Surrogate-model predictions

We ran ML-estimated HSE on a C dopant on a La site neighboring an O vacancy defect (C(La)–v(O)) in hexagonal lanthanum sesquioxide and found that its binding energy E_b (energy cost of separating the pair) for C(La) (q = +3) + v(O) (q = +2) -> (C(La)-v(O)) (q = +5) is 0.16 eV.